Output of a DFT surrogate for possibly hypothetical materials (not calculations)

ML-r2SCAN meta-GGA gives BaLaYMg3 (Pmmn, #59) a reflectance (λ = 450 nm) of 53.4 %.
ML-r2SCAN meta-GGA predicts that LaPt2Cu2 (C2, #5) has a reflectance (λ = 450 nm) of 50.3 %.
ML-r2SCAN meta-GGA predicts that Ta2Zn2Co11B6 (P4/mmm, #123) has a reflectance (λ = 450 nm) of 48.5 %.
ML-r2SCAN meta-GGA predicts that Y2Cu3Ga5 (P-4m2, #115) has a reflectance (λ = 450 nm) of 50.7 %.
ML-r2SCAN meta-GGA gives NiPt3Zn4 (P4/mmm) a reflectance (λ = 450 nm) of 50.2 %.
ML-r2SCAN meta-GGA predicts that Lu5GaSi2 (I4/mcm, #140) has a reflectance (λ = 450 nm) of 42.9 %.
ML-r2SCAN+rVV10 gives V2NiS6 (C2/m) a reflectance (λ = 450 nm) of 38.8 %.
ML-r2SCAN meta-GGA gives LaTiNbCr2Sn (P6_3/mmc, #194) a reflectance (λ = 450 nm) of 51.7 %.